Approximate values: calculated results with some random noise added.

If you need the binding energy of the complex for Ba$_{Hf}$′′ + Ta$_{Hf}$′ -> (Ba$_{Hf}$–Ta$_{Hf}$)′′′ (positive if bound) for the (Ba$_{Hf}$ + Ta$_{Hf}$) complex in monoclinic HfO$_{2}$, approximate DFT (r2SCAN) gives about 0.09 eV.
In approximate hybrid DFT (HSE06), the binding energy of the complex for neutral pair from neutral constituents (positive if bound) associated with the (O$_{Se}$ + V$_{W}$) complex in 2H-WSe$_{2}$ (P6$_{3}$/mmc) is about 0.58 eV.
The approximate DFT (r2SCAN) value of the (2−/3−) charge transition level above the VBM for the (C$_{As}$ + V$_{Al}$) complex in zinc-blende AlAs (F$\bar{4}$3m) (remark: C_As–v_Al can rearrange into a lower defect) is about 1.21 eV.
The approximate DFT (r2SCAN) segregation energy normalized by the number of defects for a Σ5(310) Mo grain boundary with C at interstitial sites 1 and 2 and O at the tight substitutional site is -0.88 eV.
The value we adopt for the approximate hybrid DFT (HSE06) metastable (2+/+) charge transition level below the CBM of the (O$_{As}$ + Sn$_{Ga}$) complex in zinc-blende GaAs (F$\bar{4}$3m) is 1.2 eV.
The approximate hybrid DFT (HSE06) prediction for the interface segregation energy E$_{seg}$ with respect to bulk Ge of N in place of Ge or Si at the interface of Ge on Si(001) (1.69×10¹⁴ per cm²) (remark: another sort of site lies lower) is about -0.47 eV.
Note that the approximate hybrid DFT (HSE06) solute partitioning energy from silicon into Si$_{0.75}$Ge$_{0.25}$ for the Si$_{0.75}$Ge$_{0.25}$/Si(110) heterojunction with Sn on an interfacial Ge or Si site (1.19×10¹⁴ cm⁻²) (remark: the alloy is an ordered stand-in) is about 0.20 eV.
Using approximate DFT (r2SCAN), we find that the binding energy between a solute atom and a vacancy (positive if favourable) for silver-vacancy-assisted migration of silver-site zirconium in fcc Ag is about 0.0 eV.
The approximate hybrid DFT (HSE06) metastable (2+/+) charge transition level below the CBM for the (S$_{O}$ + N$_{i}$) complex in monoclinic HfO$_{2}$ (remark: S_O–N_i(+1) can rearrange into a lower defect; S_O–N_i can rearrange into a lower defect; a level of S_O–N_i may be missing) is about 4.2 eV.
System: the (Mg$_{Hf}$ + S$_{O}$) complex in monoclinic HfO$_{2}$ (P2$_{1}$/c) (remark: Mg_Hf–S_O(+4) may not be converged); functional: approximate PBE0; binding energy of the complex for Mg$_{Hf}^{×}$ + S$_{O}^{••••}$ -> (Mg$_{Hf}$–S$_{O}$)$^{••••}$ (positive if bound): about 4.9 eV.
The approximate DFT (r2SCAN) number for the interface segregation energy E$_{seg}$ with respect to bulk Ge of substitutional B on Ge or Si sites at the Ge/Si(110) interface (1.59×10¹⁴ cm⁻²) is about 0.08 eV.
Entry for Si migration by the vacancy mechanism in Co (P63/mmc, hcp, on Co's site, paired with a vacancy of Co): approximate DFT (r2SCAN) highest TS energy among impurity hops = about 0.35 eV.
The approximate PBE0 number for the (2−/3−) charge transition level above the VBM of a vacancy of Al next to a vacancy of O in θ-Al2O3 (C2/m) is about 5.51 eV.
Entry for β-Al0.75Ga1.25O3/β-Al1.25Ga0.75O3 on β-Al1.25Ga0.75O3(001) (remark: this method failed a lab check: barrier for holes): approximate dielectric-dependent hybrid+SOC E$_{v}$(β-Al$_{0.75}$Ga$_{1.25}$O$_{3}$) - E$_{v}$(β-Al$_{1.25}$Ga$_{0.75}$O$_{3}$) = about 0.41 eV.
At the approximate hybrid DFT (HSE06) level, the (−/2−) charge transition level above the VBM for Si$_{Hf}$ in HfSiO$_{4}$ (I4$_{1}$/amd) is about 5.72 eV.
For diffusion of interstitial copper in zinc-blende BN (q=+1), we find the approximate DFT (r2SCAN) migration barrier for 3D diffusion to be 0.40 eV.
